Machine-learning estimates, not calculations

- m-HfO2, single Y atom replacing Hf immediately neighbouring a single N interstitial: ML-HSE06 complex binding energy, Y_Hf(-1) + N_i(+1) → Y_Hf–N_i(0) 0.56 eV
- zinc-blende GaAs [F-43m], Ga on As's site next to interstitial K: surrogate HSE06 binding energy (Fermi level at the conduction band's bottom) 0.85 eV
- β-Ga2O3, Sn_Ga substitution beside Nb at a Ga site: ML-HSE06 charge-conserving binding energy for Nb_Ga(+1) + Sn_Ga(+1) → Nb_Ga–Sn_Ga(+2) -0.35 eV
- m-ZrO2, first-neighbour pair formed by a single Na atom replacing Zr and Zn on the Zr sublattice: ML-HSE06 Fermi-level-dependent binding energy at the conduction band's bottom -0.83 eV
- corundum (Al2O3), substitutional Mn on the Al site and Cu at a site normally held by Al side by side: ML-predicted HSE06 binding energy (positive if they attract) (Fermi level at the conduction band's bottom) -1.12 eV
- cubic In2O3, complex of one Sc atom in place of a host In atom and one Si atom in place of a host In atom at nearest-neighbour separation: ML-HSE06 binding energy evaluated at the conduction band's bottom 0.16 eV
- diamond cubic Si, complex of an extra, interstitial chromium atom and a chromium interstitial: estimated HSE06 fixed-charge binding energy (q = 0) 0.98 eV
- wurtzite GaN, In_Ga-La_Ga pair: ML-predicted HSE06 binding energy of the complex formed via In_Ga(0) + La_Ga(0) → In_Ga–La_Ga(0) -0.04 eV
- InGaZnO4 [P2/m], Cd on In's site next to interstitial O, an ordered alloy: ML-HSE06 binding energy evaluated at the conduction band's bottom -0.33 eV
- alpha-quartz SiO2 [P3221], C at a site normally held by Si paired with interstitial Li at nearest-neighbour distance: ML-estimated HSE06 stabilization energy of the pair in C_Si(0) + Li_i(-1) + e⁻ → C_Si–Li_i(-2) 2.4 eV
- zircon-type ZrSiO4, Sc_Si-Sc_Zr pair: ML-estimated HSE06 energy lowering upon pairing, Sc_Si(-1) + Sc_Zr(-1) → Sc_Si–Sc_Zr(-2) -0.24 eV
- 3C-SiC, Al on the C sublattice next to N occupying one C site: ML-HSE06 binding energy at E_F = the valence band's top -0.37 eV
- rutile TiO2 [P42/mnm], interstitial Mn next to interstitial vanadium (V, which isn't a vacancy): ML-HSE06 binding energy (positive if they attract) (Mn_i(+2) + vanadium_i(+2) → Mn_i–vanadium_i(+4)) 0.19 eV
- wurtzite AlN, C at an interstitial site as a nearest neighbour of Mg at a site normally held by Al: ML-estimated HSE06 complex binding energy for total charge -1 0.49 eV
- wurtzite BeO, single Be vacancy next to one W atom in place of a host Be atom: ML-HSE06 stabilization energy of the pair in W_Be(-2) + v_Be(-2) → W_Be–v_Be(-4) -1.26 eV
- cubic Y2O3 [Ia-3], first-neighbour pair formed by Cl on the O sublattice and a single O vacancy: estimated HSE06 binding energy of the pair in charge state +2 0.02 eV